ML estimates for real and hypothetical materials (not simulated directly)

Th2Ti2Cu2O (space group I4/mmm) by ML-r2SCAN meta-GGA → estimated band gap 0.0 eV
ZnₓCd₁₋ₓSe (x = 0.1875)/HgₓMg₁₋ₓS (x = 0.6875), pseudomorphic on GaAs(001) by ML-HSE06 with spin–orbit coupling (remark: this method failed a lab check) → electron barrier from the first layer into the second -0.5 eV
Zr₃TiGa₂(131) surface (space group No. 65) by ML-r2SCAN meta-GGA → work function 4.1 eV
Cu₁₁Si₇AgO₁₉ (space group No. 166) by ML-r2SCAN meta-GGA → electronic permittivity by r2SCAN 5.1
rhombohedral InF₃(0001) contacted by cubic LaH₂(110) by ML-r2SCAN+rVV10 with HSE06 band edges (remark: this method failed a lab check) → electron barrier -0.1 eV
Y14In8Ag2Pt35Au5 (space group Pmm2) by ML-r2SCAN meta-GGA → bulk modulus 153 GPa
Re on top of β-Ga₂O₃(100) by ML-r2SCAN with HSE06 band edges (remark: this method failed a lab check) → electron barrier 0.4 eV
SrMn₂O₃ (space group No. 71) by ML-GW (G0W0@r2SCAN) → estimated band gap 2.6 eV
CaAl2C2 (space group P-3m1), (10-10) surface, from the bulk band edges by ML-r2SCAN meta-GGA → ionization potential 2.4 eV
AsN₃ (space group No. 6), at 300 kelvin by ML-r2SCAN+rVV10 → isotopically pure lattice thermal conductivity 10 W/(m K)
ZnCdH₂₀C₃₀N₁₀ (space group No. 2) by ML-r2SCAN+rVV10 → mean electron mass 5 electron masses
SrCu₄O₈ (space group No. 166), Sr vacancy hopping, ion charge: 2, path: the easiest by ML-r2SCAN+U on a learned potential's paths → migration barrier 1.3 eV
amorphous Ge20Se25Te42S13 by ML-r2SCAN with HSE06's shift (remark: a learned potential made the glass; this method failed a lab check) → estimated Tauc gap 1.0 eV
KB3 (space group P4/mbm) by ML-HSE06 hybrid DFT → estimated band gap 1.3 eV
a-Y₄₀.₉O₅₄.₃N₄.₇ by ML-r2SCAN with HSE06's shift (remark: a learned potential made the glass; this method failed a lab check) → estimated Tauc gap 3.8 eV
YbBO3 (space group C2/c) by ML-r2SCAN meta-GGA → electronic permittivity 3.8
SrYNi₂P₂ (space group No. 194) by ML-r2SCAN meta-GGA → plasma frequency 3.8 eV
TiFeTc₂(110) surface (space group No. 225) by ML-RPBE → adsorption energy of H by RPBE -0.8 eV
Ba2La(PbO3)2F3 (space group Pbcn) by ML-r2SCAN meta-GGA → electronic permittivity 4.1
amorphous Ge9Si10Sb8Se58S15 by an ML model of a learned potential → density 3.7 g/cm³
germanium(111) surface (space group No. 225) by ML-r2SCAN meta-GGA → work function 4.7 eV
amorphous Sb43S31Se26 by ML-r2SCAN+rVV10 (remark: a learned potential made the glass) → Young's modulus 20 GPa
rhombohedral KPrS₂(101̄4) contacted by orthorhombic BiTi₈O₇(010) by ML-r2SCAN+rVV10 with HSE06 band edges (remark: this method failed a lab check; 4f levels left out) → electron barrier 0.5 eV
Y₈Sc₂Ti₂Al₁₀Ga₃ (space group No. 123) by ML-r2SCAN meta-GGA → bulk modulus 76 GPa